Within an ML model of the study of a defect (r²SCAN, against HSE06's band edges), interstitial H in Ba3Sc2O5Br2 in I4/mmm (remark: further charges may be stable) is found to have an energy of formation of the defect with the Fermi energy at the gap centre, in the growth limit that favours it of 1.09 eV.
Within ML-r²SCAN with HSE06 band edges, substitutional nitrogen on the carbon site in CaC2 in I4/mmm, tetragonal (under the most favorable growth conditions for the defect) (remark: further charges may be stable) is found to have a defect formation energy E^f for a mid-gap Fermi level of -0.85 eV.
Within an ML model of the study of a defect (r²SCAN, against HSE06's band edges), interstitial H in Cu2ZnSiSe4 in Pna21 (remark: further charges may be stable) is found to have an energy of formation of the defect with the Fermi energy at the gap centre, in the growth limit that favours it of 1.76 eV.
A hydrogen interstitial defect in ordered ZnSe0.75S0.25 in R3m, rhombohedral was studied in an ML model of the study of a defect (r²SCAN, against HSE06's band edges, with one trapped carrier's self-interaction removed) (remark: further charges may be stable), where its energy of formation of the defect with the Fermi energy at the gap centre, in the growth limit that favours it equals 2.01 eV.